ML-r2SCAN+rVV10 predicts that R-3m Bi(0001) on I-42d CuInS2(110) (remark: this method failed a lab check) has a work of separation of 0.42 J/m².
ML-r2SCAN+rVV10 predicts that Pnnm copper diselenide (010) on I4₁/amd hafnium silicate (110) (remark: this method failed a lab check) has a work of separation of 0.37 J/m².
ML-r2SCAN+rVV10 predicts that Fm3̄m lithium sulfide (111) on P6̄m2 tungsten mononitride (101̄0) (remark: this method failed a lab check) has a work of separation of 0.48 J/m².
ML-r2SCAN+rVV10 gives Fd3̄m YIr₂ (100) on Amm2 barium titanate (100) (remark: this method failed a lab check) a work of separation of 2.65 J/m².
ML-r2SCAN+rVV10 predicts that Imm2 Cu2SnTe3(010) on R-3c LaAlO3(11-20) (remark: this method failed a lab check) has a work of separation of 0.52 J/m².
ML-r2SCAN+rVV10 gives Pnnm InS(101) on I4/mmm Ba2SnO4(001) (remark: this method failed a lab check) a work of separation of 0.84 J/m².
ML-r2SCAN+rVV10 predicts that P3̄m1 GST (0001) on Fm3̄m magnesium selenide (100) (remark: this method failed a lab check) has a work of separation of 0.31 J/m².
ML-r2SCAN+rVV10 predicts that Pm-3m Ni3Ge(110) on P63/mcm Zr5Ge3(0001) (remark: this method failed a lab check) has a work of separation of 4.86 J/m².
ML-r2SCAN+rVV10 gives P63/mmc WSe2(0001) on Cmcm La3TaO7(100) (remark: this method failed a lab check) a work of separation of 0.34 J/m².
ML-r2SCAN+rVV10 predicts that Cmmm Ta₅B₆ (010) on Fm3̄m rhodium (111) (remark: this method failed a lab check) has a work of separation of 5.82 J/m².
ML-r2SCAN+rVV10 predicts that I4/mcm TiSb2(112) on Fm-3m CaF2(111) (remark: this method failed a lab check) has a work of separation of 0.49 J/m².
ML-r2SCAN+rVV10 gives Fm-3m HfB12(100) on Fm-3m Cu(100) (remark: this method failed a lab check) a work of separation of 3.25 J/m².
ML-r2SCAN+rVV10 gives Fm3̄m potassium hexachlorostannate (111) on R3̄m barium orthovanadate (011̄5) (remark: this method failed a lab check) a work of separation of 0.48 J/m².
ML-r2SCAN+rVV10 predicts that Fm3̄m magnesium germanide (110) on P3₁21 selenium (101̄0) (remark: this method failed a lab check) has a work of separation of 1.14 J/m².
ML-r2SCAN+rVV10 predicts that I4̄2m Ag₂BaGeS₄ (001) on Fm3̄m copper (110), fit 4 (remark: this method failed a lab check) has a work of separation of 1.45 J/m².
ML-r2SCAN+rVV10 gives P4₂/mnm CoGa₃ (111) on P6₃/mmc technetium (0001) (remark: this method failed a lab check) a work of separation of 3.59 J/m².